Estimated by a model fitted to DFT

CoAl(110) on LaB6(111) (calcium hexaboride structure) was studied in estimated r2SCAN+rVV10 (remark: this method has passed no lab check, and failed one on pairs that react), where its work of separation equals 2.19 J/m2.